Machine-learning estimates for real and hypothetical materials (not calculations):

Within ML-r²SCAN+rVV10, Ba$_3$Zr$_2$Ag$_3$BiSe$_{11}$ [P2$_1$] is found to have a m$_h$ of 0.99 m_e.
C$_{16}$H$_{12}$N$_8$Zn [C2/c] was studied in ML-r²SCAN+rVV10, where its m$_h$ equals 9.5 m_e.
Within ML-r²SCAN+rVV10, K2Sc2HfTe6 [I-4] is found to have a m$_h$ of 0.42 m_e.
CaGa$_2$S$_4$ [I422] was studied in ML-r²SCAN+rVV10, where its m$_h$ equals 0.94 m_e.